Formula; Symmetry; Method; Bulk modulus divided by modulus of rigidity
monoclinic AlPb2S6Sn; P21/c; ML-r2SCAN; 2.07